Provenance: each value below was estimated by a machine-learned model emulating the named method, and none was calculated or measured. Some random noise has been added.

For Ni(111) on β-silicon nitride-type Si3N4(0001) with 2.0e14 N atoms per square centimetre where the two meet (remark: this method failed its lab check), estimated r2SCAN+rVV10 gives the impurity-modified work of separation as 2.2 J/m².
Within the estimated r2SCAN approximation, the energy of segregation (dopant at the optimal interface site minus dopant in the semiconductor) for a substitutional Sn atom at the junction of GdSi2 and Si(001) (remark: an idealized interface) takes the value -0.7 eV.
For interstitial F at the boundary between Si(111) and a film of Nb3Ga (relaxed from COD 1522559) (remark: an idealized interface), estimated r2SCAN gives the dopant segregation energy (positive if the dopant prefers the semiconductor interior to every interface site) as -1.79 eV.
The estimated HSE06 prediction for the pair binding energy (energy of the isolated neutral defects minus that of the neutral pair) of Si (Fd-3m) containing the Si vacancy and a single Ag atom replacing Si as nearest neighbours is 2.46 eV.
If estimated r2SCAN is used for N on the Ge sublattice at the interface of LaIr2 on Ge(001) (remark: an idealized interface), the resulting segregation energy per atom (most stable interface position minus a position inside the semiconductor) is about -2.3 eV.
Next is a single Ni interstitial at the interface of Mo8P5 on Ge(001) (remark: an idealized interface), where estimated r2SCAN puts the interfacial segregation energy (energy at the preferred interface site, taking the semiconductor interior as zero) at -2.26 eV.
The table lists the estimated HSE06 binding energy (energy released when two neutral defects form a neutral pair) for the nearest-neighbour pair of a single La atom replacing Si and Ag at a site normally held by Zr in zircon, ZrSiO4 as 1.20 eV.
